Machine-learning estimates, not calculations

Compound; Method; Remark; Ideal work of separation [J/m2]
P6/mmm BaAg5(11-21) on top of Pm-3m LaZn(110); surrogate r2SCAN+rVV10; -; 1.66
In(101)/Ta-terminated CuAl2-type Ta2B(001) interface; surrogate r2SCAN+rVV10; this method has passed no lab check, and failed one on pairs that react; 2.6
P-3m1 ZrSe2(0001) on P63mc ZnS(0001)A; surrogate r2SCAN+rVV10; -; 0.15
Fd-3m LaNi2(100) on top of Cmc2_1 MoP2(010); surrogate r2SCAN+rVV10; -; 3.19
F-43m Li2AgSb(110) on top of P4_2/mnm SnO2(110); surrogate r2SCAN+rVV10; -; 1.79
Ni(111)/W5Si3-type Mo5Si3(101) interface; surrogate r2SCAN+rVV10; this method has passed no lab check, and failed one on pairs that react; 4.26
Pnma SrCaSi(100) on F-43m BN(111)A; surrogate r2SCAN+rVV10; -; 1.83
Ibam V6Si5(110) on top of I4/mcm CuAl2(110); surrogate r2SCAN+rVV10; -; 2.86
P4/mmm TiAl(001) on top of Fm-3m LiBr(100); surrogate r2SCAN+rVV10; this method failed a lab check: work of separation; 0.65
I4_1/amd HfSiO4(110) on top of I4_1/amd ScPO4(110); surrogate r2SCAN+rVV10; -; 1.3
Cmcm YGe(111) on top of Fm-3m CaF2(111); surrogate r2SCAN+rVV10; this method failed a lab check: work of separation; 0.72
Fm-3m Ac(111) on top of Fm-3m Co2MnSn(110); surrogate r2SCAN+rVV10; -; 2.47